Neural-network predictions for known or invented materials (not calculations)

Zn2YSbO6 (space group No. 31); ML-HSE06; electronic part of the relative permittivity (ε_el): 3.87
BaSnTeO6 (space group P-31c); ML-HSE06, on the structure from r2SCAN; electronic part of the relative permittivity (ε_el): 3.12
Tm(OH)2Cl (space group No. 11); ML-HSE06; electronic part of the relative permittivity (ε_el): 3.23
BaPdSc2O6 (space group P312); ML-r2SCAN+U and HSE06; electronic part of the relative permittivity (ε_el): 4.27
MgAl2Te4 (space group No. 82); ML-r2SCAN; r2SCAN electronic dielectric constant: 6.31
Be5Ti3O11 (space group No. 2); ML-r2SCAN; electronic part of the relative permittivity (ε_el): 4.50
Zn3Cd3TeSeS4 (space group No. 36); ML-HSE06; electronic part of the relative permittivity (ε_el): 5.67
Co(VO)2(MoO4)2·4H2O (space group No. 2); ML-HSE06; electronic part of the relative permittivity (ε_el): 3.54
Cs24Cr7MoO28 (space group No. 1); ML-HSE06; electronic part of the relative permittivity (ε_el): 3.18
PdCd7P16 (space group No. 1); ML-HSE06; electronic part of the relative permittivity (ε_el): 10.5
CsTl4LuAl4Ge5O20 (space group No. 81); ML-HSE06; electronic part of the relative permittivity (ε_el): 2.95
Mg(OH)2 (space group P-3m1); ML-HSE06; electronic part of the relative permittivity (ε_el): 2.45